Estimates from a network trained on simulations for real and hypothetical materials (not first-principles results):

Calculations on a (001)-oriented surface of tetragonal Cu2MgSnTe4 [No. 121] (from the bulk band edges) with ML-DFT-HSE06 yield an ionization energy of 5.10 eV.
Calculations on a (110)-oriented surface of monoclinic Pb2Ti4O9Br2 [No. 12] (from the bulk band edges) with ML-DFT-HSE06 yield an ionization energy of 7.31 eV.
With ML-DFT-HSE06, we obtain for the (21-30) surface of AgI [P63mc] (from the bulk band edges) an ionization energy of 6.46 eV.
With ML-DFT-HSE06, we obtain for a (101)-oriented surface of tetragonal BeSiN2 [No. 122] (from the bulk band edges) an ionization energy of 7.99 eV.
With ML-DFT-r2SCAN, we obtain for a (010)-oriented surface of triclinic CsSi3BP4 [No. 1] (from the bulk band edges) an ionization energy of 3.17 eV.
With ML-DFT-HSE06, we obtain for a (201)-oriented surface of monoclinic Y5O2NS4 [No. 12] (from the bulk band edges) an ionization energy of 5.73 eV.
With ML-DFT-r2SCAN, we obtain for the (001) surface of Ba2ZrO4 [P21/c] (from the bulk band edges) an ionization energy of 4.20 eV.
Calculations on a (010)-oriented surface of orthorhombic YGaO3 [No. 62] (from the bulk band edges) with ML-DFT-HSE06 yield an ionization energy of 7.47 eV.
With ML-DFT-r2SCAN, we obtain for a (10-10)-oriented surface of hexagonal Cs3AsO4 [No. 173] (from the bulk band edges) an ionization energy of 4.11 eV.
With ML-DFT-HSE06, we obtain for the (110) surface of Sr2BiGaO6 [I4/m] (from the bulk band edges) an ionization energy of 5.84 eV.
With ML-DFT-r2SCAN, we obtain for the (001) surface of BiAsO4 [Pbcn] (from the bulk band edges) an ionization energy of 7.87 eV.
Calculations on a (111)-oriented surface of CsCl-type SrO (from the bulk band edges) with ML-DFT-r2SCAN yield an ionization energy of 3.11 eV.